Task: estimate the ML-HSE06+SOC result for a MgS1−xTex (x = 0.375)/AlAs1−xSbx (x = 0.5) heterostructure, coherently strained to (001)-oriented AlAs0.375Sb0.625 (remark: this method failed a lab check).
Answer: conduction band discontinuity ΔEc (positive if higher in AlAs0.5Sb0.5) -0.12 eV

Task: estimate the ML-HSE06+SOC result for an In0.9375Al0.0625As0.125P0.875/In0.4375Ga0.5625As0.875P0.125 heterostructure, coherently strained to (110)-oriented InP (remark: this method failed a lab check).
Answer: conduction band discontinuity ΔEc (positive if higher in In0.4375Ga0.5625As0.875P0.125) -0.30 eV

Q: What does ML-HSE06+SOC give for an InSb/AlP heterostructure, coherently strained to (110)-oriented MgTe (remark: this method failed a lab check)?
A: The conduction band discontinuity ΔEc (positive if higher in AlP) is -0.50 eV.

Task: estimate the ML-HSE06+SOC result for an InAs1−xSbx (x = 0.125)/InxAl1−xAs (x = 0.6875) heterostructure, coherently strained to (110)-oriented GaSb (remark: this method failed a lab check).
Answer: conduction band discontinuity ΔEc (positive if higher in In0.6875Al0.3125As) 0.23 eV

Task: estimate the ML-HSE06+SOC result for an InxAl1−xN (x = 0.125)/AlxGa1−xN (x = 0.625) heterostructure, coherently strained to (10−10)-oriented GaN (remark: this method failed a lab check).
Answer: conduction band discontinuity ΔEc (positive if higher in Al0.625Ga0.375N) 0.12 eV

Q: What does ML-HSE06+SOC give for an In0.75Ga0.25As0.5625P0.4375/GaAs heterostructure, coherently strained to (001)-oriented InP (remark: this method failed a lab check)?
A: The conduction band discontinuity ΔEc (positive if higher in GaAs) is 0.12 eV.

Task: estimate the ML-HSE06+SOC result for an In0.375Al0.625As0.625Sb0.375/AlxGa1−xSb (x = 0.5) heterostructure, coherently strained to (110)-oriented InAs (remark: this method failed a lab check).
Answer: conduction band discontinuity ΔEc (positive if higher in Al0.5Ga0.5Sb) 0.44 eV

Task: estimate the ML-HSE06+SOC result for an Al0.0625Ga0.9375As0.125Sb0.875/InAs1−xPx (x = 0.5625) heterostructure, coherently strained to (110)-oriented GaAs (remark: this method failed a lab check).
Answer: conduction band discontinuity ΔEc (positive if higher in InAs0.4375P0.5625) -0.26 eV

Task: estimate the ML-HSE06+SOC result for GaSb/In0.125Al0.625Ga0.25As0.4375Sb0.5625 on GaSb(001) (remark: this method failed a lab check).
Answer: conduction band discontinuity ΔEc (positive if higher in In0.125Al0.625Ga0.25As0.4375Sb0.5625) 0.17 eV

Q: What does ML-HSE06+SOC give for an In0.125Al0.8125Ga0.0625As/GaAs heterostructure, coherently strained to (110)-oriented In0.0125Al0.9875As (remark: this method failed a lab check)?
A: The conduction band discontinuity ΔEc (positive if higher in GaAs) is -0.20 eV.

Task: estimate the ML-HSE06+SOC result for GaAs0.4375Sb0.5625/GaAs0.3125Sb0.6875 on InP(001) (remark: this method failed a lab check).
Answer: conduction band discontinuity ΔEc (positive if higher in GaAs0.3125Sb0.6875) 0.07 eV

Task: estimate the ML-HSE06+SOC result for an InP/InxGa1−xAs (x = 0.125) heterostructure, coherently strained to (110)-oriented GaAs (remark: this method failed a lab check).
Answer: conduction band discontinuity ΔEc (positive if higher in In0.125Ga0.875As) 0.01 eV

Q: What does ML-HSE06+SOC give for an AlxGa1−xP (x = 0.8125)/InAs1−xPx (x = 0.5625) heterostructure, coherently strained to (001)-oriented GaP (remark: this method failed a lab check)?
A: The conduction band discontinuity ΔEc (positive if higher in InAs0.4375P0.5625) is -0.27 eV.

Q: What does ML-HSE06+SOC give for a CdS1−xSex (x = 0.1875)/AlxGa1−xAs (x = 0.4375) heterostructure, coherently strained to (110)-oriented In0.0625Al0.9375As (remark: this method failed a lab check)?
A: The conduction band discontinuity ΔEc (positive if higher in Al0.4375Ga0.5625As) is 0.94 eV.

Q: What does ML-HSE06+SOC give for a GaAs1−xSbx (x = 0.9375)/InxAl1−xP (x = 0.75) heterostructure, coherently strained to (001)-oriented AlAs0.875Sb0.125 (remark: this method failed a lab check)?
A: The conduction band discontinuity ΔEc (positive if higher in In0.75Al0.25P) is -0.05 eV.

Task: estimate the ML-HSE06+SOC result for a Si1−xGex (x = 0.28125)/CdS heterostructure, coherently strained to (001)-oriented GaAs (remark: this method failed a lab check).
Answer: conduction band discontinuity ΔEc (positive if higher in CdS) -0.24 eV

Q: What does ML-HSE06+SOC give for an InAs1−xSbx (x = 0.25)/InAs1−xPx (x = 0.375) heterostructure, coherently strained to (001)-oriented InAs (remark: this method failed a lab check)?
A: The conduction band discontinuity ΔEc (positive if higher in InAs0.625P0.375) is 0.11 eV.

Q: What does ML-HSE06+SOC give for a GaSb/In0.625Al0.375As0.75P0.25 heterostructure, coherently strained to (001)-oriented GaSb (remark: this method failed a lab check)?
A: The conduction band discontinuity ΔEc (positive if higher in In0.625Al0.375As0.75P0.25) is -0.35 eV.

Task: estimate the ML-HSE06+SOC result for a ZnxCd1−xSe (x = 0.4375)/In0.25Al0.75As0.375Sb0.625 heterostructure, coherently strained to (001)-oriented InP (remark: this method failed a lab check).
Answer: conduction band discontinuity ΔEc (positive if higher in In0.25Al0.75As0.375Sb0.625) 0.88 eV

Q: What does ML-HSE06+SOC give for Al0.125Ga0.875As0.5625Sb0.4375/InP on Zn0.125Cd0.875Se(001) (remark: this method failed a lab check)?
A: The conduction band discontinuity ΔEc (positive if higher in InP) is -0.13 eV.

Q: What does ML-HSE06+SOC give for an AlxGa1−xSb (x = 0.75)/Zn0.125Cd0.6875Mg0.1875Se heterostructure, coherently strained to (001)-oriented InP (remark: this method failed a lab check)?
A: The conduction band discontinuity ΔEc (positive if higher in Zn0.125Cd0.6875Mg0.1875Se) is -0.83 eV.

Q: What does ML-HSE06+SOC give for an InxGa1−xP (x = 0.4375)/ZnSe1−xTex (x = 0.25) heterostructure, coherently strained to (001)-oriented GaP0.625Sb0.375 (remark: this method failed a lab check)?
A: The conduction band discontinuity ΔEc (positive if higher in ZnSe0.75Te0.25) is 0.05 eV.

Q: What does ML-HSE06+SOC give for AlSb/Al0.8125Ga0.1875As0.1875Sb0.8125 on GaSb(001) (remark: this method failed a lab check)?
A: The conduction band discontinuity ΔEc (positive if higher in Al0.8125Ga0.1875As0.1875Sb0.8125) is -0.07 eV.

Q: What does ML-HSE06+SOC give for In0.1875Al0.8125As/In0.25Ga0.75Sb on InAs(001) (remark: this method failed a lab check)?
A: The conduction band discontinuity ΔEc (positive if higher in In0.25Ga0.75Sb) is -0.02 eV.